These calculated values have been blurred a little, so none is exact.

Within approximate r²SCAN+rVV10 with HSE06 band edges, the hole barrier from BiTeCl into HfNBr for HfNBr on BiTeCl (remark: this method failed a lab check: barrier for holes) comes to about -0.2 eV.
Density functional theory with approximate r²SCAN+rVV10 with HSE06 band edges puts the hole barrier from ZrSSe into PtTeSe for PtTeSe on ZrSSe (remark: this method failed a lab check: barrier for holes) at about -0.83 eV.
With the approximate r²SCAN+rVV10 with HSE06 band edges functional, the hole barrier from SbI3 into WSeS for a WSeS/SbI3 heterobilayer (remark: this method failed a lab check: barrier for holes) works out to about -0.87 eV.
If you need the hole barrier from arsenene into SnS for a SnS/arsenene heterobilayer (remark: this method failed a lab check: barrier for holes), approximate r²SCAN+rVV10 with HSE06 band edges gives about -0.6 eV.
